Estimates for ideal, clean interfaces

formula  theory  remark  work of separation [J/m²]
CuSbS2(001) with an AlNbO4(001) overlayer  ML-estimated r2SCAN+rVV10  -  0.37
HfSe2(0001) with a Bi2Ru2O7(111) overlayer  ML-estimated r2SCAN+rVV10  this method failed a lab check: work of separation  0.73
P-3m1 Zr5Te6(10-10) on P42/mbc PdSe(100)  ML-estimated r2SCAN+rVV10  this method failed a lab check: work of separation  1.45
Bi2MgO6(110) with a Ni3S2(01-12) overlayer  ML-estimated r2SCAN+rVV10  this method failed a lab check: work of separation  3.05
BaMoO4(001) with a LaInO3(100) overlayer  ML-estimated r2SCAN+rVV10  -  0.91
Ta2B(101) with a Sb(0001) overlayer  ML-estimated r2SCAN+rVV10  -  2.55
MgF2(100) with a Bi(0001) overlayer  ML-estimated r2SCAN+rVV10  this method failed a lab check: work of separation  0.22
Pm-3m TaIr3(100) on Fd-3m ZrMo2(111)  ML-estimated r2SCAN+rVV10  -  6
Th2N2Te(102) with a tetragonal BaTiO3(100) overlayer  ML-estimated r2SCAN+rVV10  -  1.99
Fd-3m SrPd2(100) on I4/mmm SrGa4(112)  ML-estimated r2SCAN+rVV10  -  2.15
Sc(0001) on ZrO2(111) (baddeleyite structure)  ML-estimated r2SCAN+rVV10  this method failed a lab check: a work of adhesion's change between two substrates  2.22
Mo3Te4(10-11) with an In(101) overlayer  ML-estimated r2SCAN+rVV10  -  0.89